- P5H3SeNO2 in Cmc21: ML-r2SCAN+rVV10 average electron effective mass 1.72 m_0
- Be9Al4Zn6O21 in C2/m: ML-r2SCAN meta-GGA average electron effective mass 0.46 m_0